Rough figures, taken from calculations and perturbed at random.

Note that the approximate hybrid DFT (HSE06) binding energy (positive if they attract) (Fermi level at the conduction band's bottom) for the Ge_{Ga}–Al_{Ga} complex in GaN is 0.44 eV.
Checked the approximate hybrid DFT (HSE06) binding energy (positive if they attract) (Ca_Y(-1) + F_O(-1) → Ca_Y–F_O(-2)) for the F_{O}–Ca_{Y} complex in cubic Y2O3 (Ia-3, no. 206) and got about -0.22 eV.
Within approximate hybrid DFT (HSE06), the binding energy (positive if they attract) (Fermi level at the conduction band's bottom) for the Mg_{Ga}–Ge_{Ga} complex in GaN comes to 0.42 eV.
The approximate hybrid DFT (HSE06) result for the binding energy (positive if they attract) (Fermi level at the conduction band's bottom) of the O_{P}–O_{P} complex in InP is 1.1 eV.
We report the approximate hybrid DFT (HSE06) binding energy (positive if they attract) (Fermi level at the valence band's top) for the Mg_{Al}–Cl_{O} complex in corundum (Al2O3) as 1.0 eV.
The approximate DFT (r2SCAN) prediction for the binding energy (positive if they attract) (Cd_Ga(0) + v_Ga(+1) → Cd_Ga–v_Ga(+1)) of Cd on Ga's site next to a vacancy of Ga in wurtzite GaN (P63mc) (remark: Cd_Ga–v_Ga(+1) can rearrange into a lower defect; the host may rearrange around Cd_Ga–v_Ga(+1); Cd_Ga–v_Ga can rearrange into a lower defect) is about 0.98 eV.
We consider the N_{O}–Ge_{La} complex in hexagonal La2O3 (P-3m1, no. 164) (remark: Ge_La–N_O(+6) may not be converged; the host may rearrange around N_O(+5); N_O(+5) may not be converged), for which the approximate DFT (r2SCAN) binding energy (positive if they attract) (Ge_La(+1) + N_O(+5) → Ge_La–N_O(+6)) is about 0.5 eV.
